Properties predicted by machine learning for possibly hypothetical materials (not simulated directly)

We ran ML-r²SCAN with HSE06's shift on non-crystalline S$_{0.51}$As$_{0.41}$Te$_{0.08}$ (remark: a learned potential made the glass; this method failed a lab check) and found that its estimated Tauc gap is 1.63 eV.